{"formula": "ScAg4/InAs (001) Schottky contact", "xc": "ML-r2SCAN with HSE06 band edges", "remark": "this method failed a lab check", "electron barrier [eV]": -0.6}
{"formula": "non-crystalline gallium-niobium-germanium-tellurium (41 at.% Ga, 22 at.% Nb, 12 at.% Ge and 25 at.% Te)", "xc": "ML-r2SCAN meta-GGA", "remark": "a learned potential made the glass", "static dielectric constant": 19}
{"formula": "Be2SnTeSCl4", "sg": "No. 9", "xc": "ML-r2SCAN+rVV10", "estimated band gap [eV]": 1.8}
{"formula": "GeS2 (germanium disulfide)", "sg": "No. 122", "case": "germanium self-interstitial", "xc": "ML-r2SCAN with HSE06 band edges", "remark": "further charges may be stable", "transition level above valence band (0/-1) [eV]": 2.5}